a-SiO<sub>2</sub>/a-HfO<sub>2</sub> (oxide layer: 75% V + 25% Ba); ML-DFT (r2SCAN) (remark: a learned potential made the glass; this method failed a lab check; the HfO2 is largely crystalline); V<sub>t</sub> shift -0.59 V
stack with Sc oxide between amorphous SiO<sub>2</sub> and amorphous HfO<sub>2</sub> at a coverage of 3.6×10¹⁴ cations/cm²; ML-DFT (r2SCAN) (remark: a learned potential made the glass; this method failed a lab check; the HfO2 is largely crystalline); V<sub>t</sub> shift -0.12 V
a-SiO<sub>2</sub>/a-HfO<sub>2</sub> (oxide layer: 50% Tc + 50% Zr); ML-DFT (r2SCAN) (remark: a learned potential made the glass; this method failed a lab check; the HfO2 is largely crystalline); V<sub>t</sub> shift -0.20 V
a-SiO<sub>2</sub>/a-HfO<sub>2</sub> (oxide layer: 75% U + 25% Nd); ML-DFT (r2SCAN) (remark: a learned potential made the glass; this method failed a lab check; the HfO2 is largely crystalline); V<sub>t</sub> shift -0.24 V